Rough figures, taken from calculations and perturbed at random

1. beta-Si3N4 (P63/m), C_N-O_i pair: approximate HSE06 position of the 0/-1 level above the VBM 1.65 eV
2. monoclinic HfO2, La on Hf's site next to Sn on Hf's site: approximate HSE06 thermodynamic 0/-1 level above the valence band 0.95 eV
3. cubic Y2O3, Hf_Y-Hf_Y pair: approximate HSE06 (remark: at or just beyond a band edge in HSE06) (-1/-2) level measured from the valence band maximum 5.85 eV
4. wurtzite AlN (P63mc), Ge on Al's site next to a vacancy of Al: approximate HSE06 transition level above valence band (0/-1) 1.66 eV
5. wurtzite GaN, As on N's site next to Li on Ga's site: approximate HSE06 (remark: As_N–Li_Ga can rearrange into a lower defect) E(-1/-2) − E_VBM 2.29 eV
6. Hf0.5Zr0.5O2 in hafnia's polar orthorhombic form, with Hf and Zr in alternate (001) planes, nearest-neighbour pair of substitutional La on the Hf site and one C atom in place of a host O atom: approximate HSE06 (remark: the host may rearrange around C_O–La_Hf(+5); C_O–La_Hf(+5) may not be converged) +5/+1 ionization level above the VBM 2.82 eV
7. alpha-quartz SiO2 (P3221), As on Si's site next to F on O's site: approximate HSE06 transition level above valence band (+2/0) 1.93 eV
8. α-Al2O3 (R-3c), complex of substitutional C on the O sublattice and Y at an Al site: approximate HSE06 transition level above valence band (0/-1) 4.44 eV
9. cubic BN, extra, interstitial hydrogen atom beside a beryllium atom occupying a boron site: approximate HSE06 transition level above valence band (0/-2) 4.6 eV
10. diamond cubic Si (Fd-3m), nearest-neighbor pair of Zn replacing a Si atom and a Pt atom occupying a Si site: approximate HSE06 (remark: at or just beyond a band edge in HSE06) transition level above valence band (-1/-2) 1.12 eV
11. monoclinic ZrO2, chlorine atom occupying an oxygen site next to interstitial fluorine: approximate HSE06 +2/0 level, VBM-referenced 1.73 eV